ZrMo2(110) (Fd-3m)/HfSiO4(100) (I41/amd)
functional: ML-r2SCAN+rVV10
remark: this method failed a lab check
work of separation: 1.96 J/m²

CuAl2(101) (I4/mcm)/Ru(10-10) (P63/mmc)
functional: ML-r2SCAN+rVV10
remark: this method failed a lab check
work of separation: 4.60 J/m²

Li2S(111) (Fm-3m)/WSe2(0001) (P63/mmc)
functional: ML-r2SCAN+rVV10
remark: this method failed a lab check
work of separation: 0.29 J/m²

YB6(110) (Pm-3m)/SnSe(100) (Pnma)
functional: ML-r2SCAN+rVV10
remark: this method failed a lab check
work of separation: 1.07 J/m²

R-3m PdCoO2(01-12) on Pnma PtSi(011)
functional: ML-r2SCAN+rVV10
remark: this method failed a lab check
work of separation: 2.12 J/m²

AgAlO2(11-20) (P63/mmc)/PrOBr(001) (P4/nmm)
functional: ML-r2SCAN+rVV10
remark: this method failed a lab check
work of separation: 0.38 J/m²

Ti2Se(100) (Pnnm)/LaBO3(101) (Pnma)
functional: ML-r2SCAN+rVV10
remark: this method failed a lab check
work of separation: 1.24 J/m²

Si(100) (Fd-3m)/AlGaAs2(100) (P-4m2) [zincblende (110)], lattice match 4
functional: ML-r2SCAN+rVV10
remark: this method failed a lab check
work of separation: 1.71 J/m²

Ra(111) (Im-3m)/TaSi2(10-10) (P6422)
functional: ML-r2SCAN+rVV10
remark: this method failed a lab check
work of separation: 1.94 J/m²

MoTe2(0001) (P63/mmc)/SrGd2O4(001) (Pnma)
functional: ML-r2SCAN+rVV10
remark: this method failed a lab check
work of separation: 0.43 J/m²

LaMg(110) (Pm-3m)/MgAl2Se4(0001) (R-3m)
functional: ML-r2SCAN+rVV10
remark: this method failed a lab check
work of separation: 0.53 J/m²

GdNbO4(010) (C2/c)/CdO(100) (Fm-3m), lattice match 2
functional: ML-r2SCAN+rVV10
remark: this method failed a lab check
work of separation: 0.98 J/m²

I41/a SrZnF4(112) on P21/c La2SiO5(100)
functional: ML-r2SCAN+rVV10
remark: this method failed a lab check
work of separation: 1.24 J/m²

Sb2Se3(101) (Pnma)/Hf3AlN(001) (Cmcm)
functional: ML-r2SCAN+rVV10
remark: this method failed a lab check
work of separation: 2.51 J/m²

SrF2(110) (Fm-3m)/CuGaSe2(110) (I-42d)
functional: ML-r2SCAN+rVV10
remark: this method failed a lab check
work of separation: 0.64 J/m²

YSb(100) (Fm-3m)/FePt(001) (P4/mmm)
functional: ML-r2SCAN+rVV10
remark: this method failed a lab check
work of separation: 2.49 J/m²